# Output of a DFT surrogate for possibly hypothetical materials (not first-principles results)

Li$_7$NbO$_6$ (R3) was studied in ML-DFT (r2SCAN), where its electronic permittivity by r2SCAN equals 3.36.

InLi$_2$AlTe$_4$ (Amm2) was studied in ML-r2SCAN and r2SCAN+rVV10, where its electronic permittivity equals 6.02.

Within ML-DFT (r2SCAN), NaGaSe$_2$ (I4$_1$/amd) is found to have an electronic permittivity by r2SCAN of 6.98.

Within ML-DFT (r2SCAN), Sr$_2$Zn$_2$Sb$_2$O (P6$_3$/mmc) is found to have an electronic permittivity of 9.7.